## Fm-3m BaSe(100) on P21/m HfSe3(001)
ML-r2SCAN+rVV10 with HSE06 band edges results
VBO (BaSe − HfSe3): 0.42 eV

## Ba6Zr2Ge2NF9 (space group No. 2)
ML-r2SCAN+rVV10 results
electron effective mass: 0.93 m_0

## ZnGa4O7 (space group No. 15), (1 0 0) slab, from the bulk band edges
ML-HSE06 results
ionisation energy: 8.37 eV

## CuNbO3 (space group P21/c), (10-1) surface
ML-r2SCAN+U+rVV10 results
E_surf: 1.07 J m⁻²